Rough figures, taken from calculations and perturbed at random

- monoclinic HfO2, first-neighbour pair formed by the In_Hf substitutional defect and F substituting for O: approximate HSE06 binding energy for all-neutral constituents 5.25 eV